Estimates, from a fitted model

Columns: ML-estimated band gap [eV]; ML-estimated bulk modulus K [gigapascals]
Br6 Se1 Sn4 is 2.5 21.4
AgAlTe1.4S0.6 is 2.4 50
Mn3Tl2O4 is 2.2 71
potassium lanthanum zinc selenide (KLaZnSe3) is 2.7 25.9
Na2.9K0.1OBr is 3.5 31.9
thallium sodium cadmium bromide (Tl2Na3Cd2Br9) is 3.4 16.9
Sn2SbS1.76Se0.24I3 is 1.6 20.1
CoBr1.8Cl0.2 is 3.6 16.8
Zn0.7Cd0.3S0.5Se0.5 is 2.6 67
GeC3ON7H3 is 4.2 17.5
LiMgPS4 is 3.5 37.9
CuSb0.9La0.1STe is 0.76 44.9
Zn0.01In0.99As0.99Se0.01 is 0.50 58
Li2TiTe0.7S0.3O6 is 3.7 98
Bi6 O15 Se2 is 3.1 68
calcium copper oxide (Ca0.3Cu0.7O) is 1.2 69
strontium copper oxide (Sr0.05Cu0.95O) is 1.1 133
CuLaSe1.99S0.01 is 1.7 62
Cr1 Cu1 F2 S6 is 1.4 24.1
Fe1 Ga1 K1 La1 O5 is 2.3 117
barium thallium lead sulfide (BaTl2PbS5) is 1.7 29.7
potassium scandium zinc sulfide (KScZnS3) is 2.7 39.9
magnesium neodymium gallium oxide (Mg0.873Nd0.097Ga1.98O4) is 5.2 176
Cs2In2Se5 is 2.2 17.2
O20 Si1 Tm12 (I23, No. 197) is 6.0 157
strontium rhodium indium germanide (SrRh4In2Ge4) is 0.42 121
barium cadmium tin selenide (BaCdSnSe4) is 2.2 27.5
potassium gold bismuth silicide (K2AuBi0.98Si0.02) is 1.0 16.9
gallium chromium copper sulfide (Ga1.8Cr0.2CuS3.5) is 2.1 66
K3SiSe3 (C2/m) is 3.1 18.8
potassium niobium iron oxide (K4Nb3FeO11) is 2.4 110
V0.3P0.7RhO4 is 1.7 104